{"formula": "Zr₂TeI₂", "sg": "#160", "xc": "ML-hybrid DFT (HSE06)", "predicted VBM–CBM gap [eV]": 0.3}
{"formula": "PbSnO₃/LaₓBi₁₋ₓScO₃ (x = 0.5) heterostructure grown on LaScO₃(001)", "xc": "an ML model of a dielectric-dependent hybrid + SOC", "remark": "this method failed a lab check", "barrier height for holes going from the first layer to the second layer [eV]": -0.1}
{"formula": "Nb₂AlBO₈", "sg": "#2", "case": "temperature: 300", "xc": "ML-DFT (r2SCAN)", "r2SCAN-BTE orientationally averaged lattice thermal conductivity at 300 K in the isotopically pure limit [W/(m·K)]": 11}
{"formula": "PdCuZn₂", "sg": "#123", "case": "(102) surface", "xc": "ML-DFT (r2SCAN)", "Ead of O using r²SCAN [eV]": 0.3}
{"formula": "Be₂Sn₂AsP₃", "sg": "#5", "xc": "ML-r2SCAN+rVV10", "ΔHf [eV atom⁻¹]": -0.3}
{"formula": "LiAlB₄C₄", "sg": "#186", "xc": "ML-DD-RSH-CAM", "predicted VBM–CBM gap [eV]": 1.8}
{"formula": "Ta(110) on LaOBr(001) (matlockite structure)", "xc": "ML-r2SCAN+rVV10", "remark": "this method failed a lab check", "W_sep [J/m^2]": 0.5}
{"formula": "HoHg(110)/Bi₂Ti₄O₁₁(201̄) junction, lattice match 2", "xc": "ML-r2SCAN+rVV10", "remark": "this method failed a lab check", "W_sep [J/m^2]": 2.7}
{"formula": "ZnₓCd₁₋ₓSe (x = 0.6875)/In₀.₁₈₇₅Al₀.₈₁₂₅As₀.₇₅Sb₀.₂₅ heterostructure grown on In₀.₇₅Ga₀.₂₅As(001)", "xc": "ML-HSE06 + SOC", "remark": "this method failed a lab check", "barrier height for holes going from the first layer to the second layer [eV]": -0.7}
{"formula": "a-Si₀.₉Mg₀.₁OxNy (N/(N+O) = 0.3)", "xc": "ML-r2SCAN+rVV10", "remark": "a learned potential made the glass", "mass per unit volume [g/cc]": 2.6}
{"formula": "film of Cu₃Au(111) on HfO₂(1̄11) (baddeleyite type)", "xc": "ML-r2SCAN+rVV10 with HSE06 band edges", "n-type Schottky barrier height [eV]": 2.1}
{"formula": "Ca₄RuO₆", "sg": "#167", "case": "(112̄0) surface", "xc": "ML-DFT (r2SCAN)", "ionization potential (IP) [eV]": 2.7}
{"formula": "amorphous Sc₂O₃-doped SiO₂ (19 mol% Sc₂O₃)", "xc": "ML-DFT (r2SCAN)", "remark": "a learned potential made the glass", "predicted Eg including tail states [eV]": 4.3}
{"formula": "P-3m1 MgBr2(0001) on Fm-3m KBr(100)", "xc": "ML-r2SCAN+rVV10", "remark": "this method failed a lab check", "W_sep [J/m^2]": 0.2}
{"formula": "Ta₂B₃S", "sg": "#164", "xc": "ML-DFT (r2SCAN)", "ΔHf [eV atom⁻¹]": -0.8}
{"formula": "ZrO2", "sg": "P42/mnm", "case": "(100) surface", "xc": "ML-RPBE", "carbon adsorption energy calculated with the RPBE functional [eV]": 4.8}
{"formula": "HfP₂S₇", "sg": "#70", "xc": "ML-r2SCAN+rVV10", "hole effective mass mh* [m₀]": 2.2}
{"formula": "BaCuPaS4", "sg": "P21/m", "case": "Ba migration by the vacancy mechanism, charge: 2, path: the easiest", "xc": "ML-r2SCAN+rVV10 on a learned potential's paths", "migration energy [eV]": 1.1}
{"formula": "GaAs/ZnₓMg₁₋ₓSe (x = 0.9375) heterostructure grown on Ge(110)", "xc": "ML-HSE06 + SOC", "remark": "this method failed a lab check", "barrier height for holes going from the first layer to the second layer [eV]": 1.0}
{"formula": "β-Al₀.₂₅In₀.₂₅Ga₁.₅O₃/β-(AlₓGa₁₋ₓ)₂O₃ (x = 0.625) heterostructure grown on β-Al₀.₅Ga₁.₅O₃(2̄01)", "xc": "an ML model of a dielectric-dependent hybrid + SOC", "remark": "this method failed a lab check", "barrier height for electrons going from the first layer to the second layer [eV]": 1.0}
{"formula": "TaSc6Al", "sg": "Pm-3", "case": "(100) surface", "xc": "ML-BEEF-vdW, on RPBE's structures", "CO adsorption energy (BEEF-vdW) [eV]": -3.4}
{"formula": "C2/m AlNbO4(001) on Fm-3m TiN(100)", "xc": "ML-r2SCAN+rVV10", "remark": "this method failed a lab check", "W_sep [J/m^2]": 1.2}
{"formula": "double perovskite strontium magnesium tungstate", "sg": "#87", "case": "Sr on the Mg site (Sr_Mg), in the growth that favours it most", "xc": "ML-r2SCAN with HSE06 band edges", "remark": "further charges may be stable", "formation energy (EF = Eg/2) [eV]": 2.4}
{"formula": "NaVO₂", "sg": "#43", "xc": "ML-hybrid DFT (HSE06)", "ΔHf [eV atom⁻¹]": -2.3}
{"formula": "Sc₃Pt₃ZnAl₂", "sg": "#38", "xc": "ML-r2SCAN+rVV10", "K0 [GPa]": 137}
{"formula": "Ga₄Hf₃Ge₂O₁₆", "sg": "#12", "xc": "ML-hybrid DFT (HSE06)", "predicted VBM–CBM gap [eV]": 4.9}
{"formula": "SmTiO₃Cl", "sg": "#12", "xc": "ML-DFT (r2SCAN)", "optical permittivity ε_opt": 4.3}
{"formula": "Gd₂Ho₄Si₂GeO₁₅", "sg": "#2", "xc": "ML-DFT (r2SCAN)", "remark": "4f levels left out", "predicted VBM–CBM gap [eV]": 4.8}
{"formula": "Mg3Mo2O8F2", "sg": "R-3m", "xc": "ML-hybrid DFT (HSE06)", "optical permittivity ε_opt": 2.6}
{"formula": "SrCuAs₂O₇", "sg": "#14", "xc": "ML-DFT (r2SCAN)", "modulus of elasticity in shear [GPa]": 35}
{"formula": "TaSc6", "sg": "Pm-3m", "case": "(211) surface", "xc": "ML-DFT (r2SCAN)", "surface energy σ [J/m^2]": 1.4}
{"formula": "Co₂TaZn", "sg": "#225", "case": "(100) surface", "xc": "ML-DFT (r2SCAN)", "work function Φ [eV]": 4.3}